Neural-network predictions for materials that may not exist

* MgSi(BO₃)₂ (R3̄), at T = 300 K: ML-r2SCAN median free path of the heat carriers 37 nm
* Cs₃Li₂PtI₇ (P312): ML-r2SCAN with spin–orbit coupling electronic band gap at the r2SCAN+SOC level 1.54 eV
* PbUNbO₆ (P3̄1c): ML-r2SCAN+U stiffness coefficient c11 205 GPa
* Sc4Ti3InN8 (R-3m): ML-r2SCAN mean atomic volume 10.8 Å³/atom
* Ba₂ZnO₃ (010) (C2/c) covered by MgBe₂N₂ (0001) (P3̄m1), fit 3: ML-r2SCAN+rVV10 with HSE06 band edges electron barrier from Ba₂ZnO₃ into MgBe₂N₂ 0.96 eV
* RuO₂ (100) (P4₂/mnm)/Ba₂PdF₆ (100) (Cmce) interface: ML-r2SCAN+rVV10 with HSE06 band edges (remark: this method failed a lab check) hole Schottky barrier 2.65 eV
* Sr₂SbF (I4̄2d): ML-r2SCAN shifted to the HSE06 gap theoretical maximum power conversion efficiency of a 0.5 μm thick solar cell from direct absorption 24.1 %
* YTa₃O₉ (Pnma), at T = 300 K: ML-r2SCAN lattice contribution to the thermal conductivity with 100 nm grains 3.83 W m⁻¹ K⁻¹
* HfVCu₄Al₂ (P4/mmm): ML-r2SCAN bulk-to-shear modulus ratio 2.32
* RuSbAs (P2₁2₁2₁): ML-r2SCAN highest piezoelectric harvester figure of merit 0.16 GPa
* Nb₄XeBr₂₂ (P1): ML-HSE06 estimated smallest valence-to-conduction band separation at the same k-point 2.14 eV
* CrSiBiS2O3 (Pmmn): ML-r2SCAN+U+rVV10 largest atomic magnetic moment 2.55 μB
* CoNi₅Ga₆ (Immm): ML-r2SCAN lowest plasmon excitation energy 17.1 eV
* Mg₂AuAl₃ (P6₃/mmc): ML-r2SCAN intensity reflection coefficient at 450 nm 73.2 %
* GeTi₃V₂(PO₄)₆ (R3): ML-r2SCAN+U splitting between the top valence band and the next same-spin band 0.011 eV
* As₂O₅ (Cmcm), at T = 300 K: ML-r2SCAN τ_median of heat-conducting phonons 7.1 ps
* PbTiO₃ (210) (P4mm)/SrN₆ (011) (Fddd): ML-r2SCAN+rVV10 interface dipole -0.05 eV
* Sr₂MgSi₂O₇ (P4̄2₁m): ML-r2SCAN stiffness coefficient c33 144 GPa
* Ba₃Ga₄O₉ (Cmm2): ML-r2SCAN linear birefringence 0.020
* HfSiS (001) (P4/nmm)/PbTiO₃ (100) (P4mm) interface: ML-r2SCAN+rVV10 with HSE06 band edges (remark: this method failed a lab check) hole Schottky barrier 1.15 eV
* La₄P₂Te₂S (C2/m), (010) facet: ML-r2SCAN estimated Eg(surface) 0.43 eV
* V₁₂Sn₃As (Pmmm): ML-r2SCAN stiffness coefficient c11 246 GPa
* Ni₁₂GeSi₈Te₃ (P4mm): ML-r2SCAN magnetic energy difference ΔE = E_other − EFM (lowest-energy other order) -1 meV per magnetic atom
* Ni(111) on N-ended Ti3AlN(001) (antiperovskite structure): ML-r2SCAN+rVV10 interfacial spacing d 1.89 Å